Surrogate-model predictions

Formula & Functional & W$_{sep}$ [J/m^2] \\
\hline
Rh$_{2}$S$_{3}$(001)/Sc$_{2}$Te$_{3}$(001) junction & ML-estimated r2SCAN+rVV10 & 1 \\